Surrogate-model predictions

Q: What does estimated r²SCAN+rVV10 give for NiSi<sub>2</sub>(111)/FePt(100)?
A: The work of separation (WoS) is 3.7 J m⁻².

Task: estimate the estimated r²SCAN+rVV10 result for CoSn<sub>2</sub>(110)/hexagonal Co(10-11).
Answer: work of separation (WoS) 3 J m⁻²

Q: What does estimated r²SCAN+rVV10 give for Fe(110)/FeAl<sub>6</sub>(001)?
A: The work of separation (WoS) is 4.1 J m⁻².

Q: What does estimated r²SCAN+rVV10 give for ZrIr<sub>3</sub>(100)/CoGa(110)?
A: The work of separation (WoS) is 4.4 J m⁻².